Surrogate-model predictions

Calculations on K2HgO2(001) [I4/mmm]/Na2S(111) [Fm-3m] with surrogate r²SCAN+rVV10 yield an ideal work of separation of 0.53 J m-2.
With surrogate r²SCAN+rVV10, we obtain for the Ca(111)/fluorite-type CoSi2(111) interface (remark: this method has passed no lab check, and failed one on pairs that react) an ideal work of separation of 2.88 J m-2.
With surrogate r²SCAN+rVV10, we obtain for DyH2(111) [Fm-3m]/GaP(110) [F-43m] (remark: this method failed a lab check: work of separation) an ideal work of separation of 1.41 J m-2.
Calculations on RuAl(110) [Pm-3m]/CdBr2(0001) [P63mc] [4H polytype] with surrogate r²SCAN+rVV10 (remark: this method failed a lab check: work of separation) yield an ideal work of separation of 0.4 J m-2.
Calculations on Mo2N(100) [I41/amd]/Cu2MgSiSe4(010) [Pmn21] with surrogate r²SCAN+rVV10 (remark: this method failed a lab check: work of separation) yield an ideal work of separation of 1.35 J m-2.
With surrogate r²SCAN+rVV10, we obtain for Ti2N(111) [P42/mnm]/Ca(100) [Fm-3m] an ideal work of separation of 1.81 J m-2.
With surrogate r²SCAN+rVV10, we obtain for the Ca(001)/scheelite-type LiYF4(101) interface (remark: this method failed a lab check: a work of adhesion's change between two substrates) an ideal work of separation of 0.61 J m-2.
Calculations on ZrSe3(001) [P21/m]/BaCO3(101) [Pnma] with surrogate r²SCAN+rVV10 yield an ideal work of separation of 0.27 J m-2.
With surrogate r²SCAN+rVV10, we obtain for TiAl(110) [P4/mmm]/GeTe(110) [Fm-3m] (remark: this method failed a lab check: work of separation) an ideal work of separation of 1.86 J m-2.
With surrogate r²SCAN+rVV10, we obtain for the Ni(001)/TiSi2(010) (C49 type) interface (remark: this method has passed no lab check, and failed one on pairs that react) an ideal work of separation of 4.34 J m-2.
Calculations on NiAl(110) [Pm-3m]/Mo3Si(110) [Pm-3n] with surrogate r²SCAN+rVV10 yield an ideal work of separation of 4.31 J m-2.
With surrogate r²SCAN+rVV10, we obtain for Ta2N(11-2-1) [P-31m]/CoPt(101) [P4/mmm] an ideal work of separation of 4.19 J m-2.
Calculations on CuInSe2(101) [I-42d]/RbLuO2(0001) [R-3m] with surrogate r²SCAN+rVV10 yield an ideal work of separation of 0.4 J m-2.
Calculations on NiAs(10-10) [P63/mmc]/Co(10-11) [P63/mmc] with surrogate r²SCAN+rVV10 yield an ideal work of separation of 2.64 J m-2.
With surrogate r²SCAN+rVV10, we obtain for TiW(100) [Fd-3m] [bcc (100)]/LaCu2(0001) [P6/mmm] an ideal work of separation of 3.69 J m-2.
With surrogate r²SCAN+rVV10, we obtain for W(111) [Pm-3n]/InSe(0001) [R3m] (remark: this method failed a lab check: work of separation) an ideal work of separation of 2.26 J m-2.
With surrogate r²SCAN+rVV10, we obtain for MnPt(110) [P4/mmm]/NbSe3(10-1) [P21/m] an ideal work of separation of 1.26 J m-2.
With surrogate r²SCAN+rVV10, we obtain for Hf2N2S(0001) [P-3m1]/CsS(011) [Immm] an ideal work of separation of 0.33 J m-2.
Calculations on NbIr(100) [P4/mmm]/Ti2GaN(0001) [P63/mmc] with surrogate r²SCAN+rVV10 yield an ideal work of separation of 5.69 J m-2.
Calculations on NaScO2(10-14) [R-3m]/SiO2(001) [P41212] with surrogate r²SCAN+rVV10 yield an ideal work of separation of 1.61 J m-2.
With surrogate r²SCAN+rVV10, we obtain for Ir(111) [Fm-3m]/SnTe(100) [Fm-3m] (remark: this method failed a lab check: work of separation) an ideal work of separation of 2.09 J m-2.
Calculations on Nb3Au(100) [Pm-3n]/InTe(111) [Fm-3m] with surrogate r²SCAN+rVV10 yield an ideal work of separation of 2.57 J m-2.
Calculations on SiTe2(0001) [P-3m1]/Co2AlSi2(01-11) [P-3m1] with surrogate r²SCAN+rVV10 yield an ideal work of separation of 1.1 J m-2.
Calculations on HfSe2(0001) [P-3m1]/TaBO4(100) [I41/amd] with surrogate r²SCAN+rVV10 yield an ideal work of separation of 0.29 J m-2.
Calculations on LaGaO3(001) [Pnma]/ScPdSb(110) [F-43m] with surrogate r²SCAN+rVV10 yield an ideal work of separation of 1.66 J m-2.
Calculations on I4/mmm In(110) on F-43m ZnTe(110) with surrogate r²SCAN+rVV10 (remark: this method failed a lab check: work of separation) yield an ideal work of separation of 0.48 J m-2.
With surrogate r²SCAN+rVV10, we obtain for Co2FeAl(110) [Fm-3m]/YPt3(100) [Pm-3m] an ideal work of separation of 4.16 J m-2.
Calculations on I4/mcm Ta2Si(101) on P63/mmc Ti2AlC(0001) with surrogate r²SCAN+rVV10 yield an ideal work of separation of 4.12 J m-2.
Calculations on PtS(101) [P42/mmc]/InTaO4(010) [P2/c] with surrogate r²SCAN+rVV10 yield an ideal work of separation of 0.81 J m-2.
With surrogate r²SCAN+rVV10, we obtain for PtIn2(111) [Fm-3m]/MnPd(001) [P4/mmm] an ideal work of separation of 2.5 J m-2.
Calculations on I4/m Nb5Te4(100) on Fm-3m Co2MnSn(110) with surrogate r²SCAN+rVV10 yield an ideal work of separation of 1.15 J m-2.
With surrogate r²SCAN+rVV10, we obtain for Hf2Te(100) [C2/m]/AcH2(111) [Fm-3m] an ideal work of separation of 1.32 J m-2.